Output of a DFT surrogate.

* Mn4Nb2O9 (P-3c1): ML-r2SCAN (remark: without LO-TO splitting) highest zone-center phonon 745 cm⁻¹
* Ga6Sb2Se3S3 (P1), (20-1) surface: ML-r2SCAN+rVV10 surface energy 0.62 J/m²
* amorphous Si79Ti21 oxide: ML-HSE06 (remark: a learned potential made the glass) estimated gap with tail states 5.10 eV
* F-43m HfPdSn(100) on Cc Ga2Se3(010): ML-r2SCAN+rVV10 with HSE06 band edges valence offset (film less substrate) 0.87 eV
* BiY8(331) slab (Cmcm): ML-r2SCAN work function 3.20 eV
* AlH6Rb3 (Fm-3m): ML-r2SCAN electron effective mass 0.44 electron masses
* ordered Sn2.25Ge0.75Sb4 (P-43m): ML-HSE06 estimated band gap 0.42 eV
* PbTiO3/CaZr0.75Ti0.25O3 on LaAl0.75Ga0.25O3(001): an ML model of a dielectric-dependent hybrid with spin–orbit coupling (remark: this method failed a lab check) hole barrier from the first layer into the second 1.57 eV
* 1L MoS2 with an a-La0.8Mg0.2O1.4 overlayer: ML-r2SCAN with hybrid band edges (remark: a learned potential made the glass; this method failed a lab check) electron barrier 3.72 eV
* Ba3(VO)2(PO4)4 (P-1), (001) surface: ML-r2SCAN ionization energy 7.02 eV
* FePt3(111) slab (Pm-3m): ML-r2SCAN work function 5.32 eV
* Cs3Mg2O6U (C2/m): ML-r2SCAN+rVV10 electron effective mass 1.95 electron masses
* O4ScSr (C2/m): ML-HSE06 electron effective mass 1.47 electron masses
* O8PbPt4Sn3 (R-3m): ML-r2SCAN phonon-limited resistivity at 300 K 31.3 μΩ cm
* HfMnZn2(0001) slab (R-3m): ML-r2SCAN work function 4.02 eV
* Pm-3m NdHg(100) contact on P3121 GaPO4(10-10), coincidence cell 3: ML-r2SCAN+rVV10 with HSE06 band edges (remark: this method failed a lab check; 4f levels left out) electron barrier 0.66 eV
* I4/mmm SnF4(001)/Fd-3m Si(111) heterojunction, coincidence cell 3: ML-r2SCAN+rVV10 with HSE06 band edges valence offset (film less substrate) -4.79 eV
* La2Na3Pt (Immm): ML-r2SCAN plasma frequency 2.64 eV
* Nb3Te contact to AlGaAs2(001): ML-r2SCAN with HSE06 band edges (remark: this method failed a lab check) electron barrier 0.89 eV
* Ca2MnAl2As2Te2 (P63/mmc): ML-r2SCAN+rVV10 bulk modulus 53 GPa
* glassy Ba0.47Mg0.35Ge0.18O1.18: ML-r2SCAN+rVV10 (remark: a learned potential made the glass) formation energy -2.76 eV/atom
* neodymium pyrosilicate (P21/c): ML-r2SCAN (remark: without LO-TO splitting) highest zone-center phonon 1088 cm⁻¹
* CsF6GaTl2 (R-3m): ML-r2SCAN electron effective mass 0.68 electron masses
* glassy Hf0.67Zr0.33O2: ML-r2SCAN with HSE06's shift (remark: a learned potential made the glass; this method failed a lab check) estimated Tauc gap 5.25 eV